Output of a DFT surrogate for possibly hypothetical materials (not calculations)

Fm-3m Pb(111) on P4/mmm TaRu(110), fit 3
functional: ML-r2SCAN+rVV10
remark: this method failed a lab check
work per unit area to separate the interface into two free surfaces: 2.4 J m-2

Y6Ru5Ga [#71]
functional: ML-r²SCAN
ΔEf: -0.4 eV atom⁻¹

Co(OH)2 [P212121], at 300 K
functional: ML-r²SCAN
isotopically pure κph: 7 W m-1 K-1

Sc3NbSb12MoO21 [P1]
functional: ML-r²SCAN
modulus of rigidity: 23 GPa

Li2Ca2VSi4B2 [#62], (001) slab
functional: ML-PBEsol
surface energy per unit area: 1.0 J m-2

a-Ga0.07Te0.5Se0.09S0.34
functional: ML-r2SCAN+rVV10
remark: a learned potential made the glass
tensile modulus: 20 GPa

Os/AlN(0001) Schottky contact
functional: ML-r2SCAN with HSE06 band edges
remark: this method failed a lab check
electron Schottky barrier: 3.4 eV

Pb2In2O5 [#46], In antisite on the Pb site, optimal growth conditions for forming the defect
functional: ML-r2SCAN with HSE06 band edges
remark: further charges may be stable
formation energy with the Fermi level at midgap: 0.8 eV

ScC2 [#139]
functional: ML-r2SCAN, quasi-harmonic to first order
direction-averaged linear expansion coefficient αL(300 K) computed with the r2SCAN functional: 10 10⁻⁶/K

Rb3Lu4As3Se8S4 [Cc]
functional: ML-DD-r2SCANH with spin-orbit coupling
estimated VBM–CBM gap: 2.7 eV

ScNiAs [F-43m]
functional: ML-HSEsol
ΔEf: -1.2 eV atom⁻¹

Pb2Sc5Ti2N6 [#194]
functional: ML-r²SCAN
electron-phonon resistivity at 300 K: 29 μΩ·cm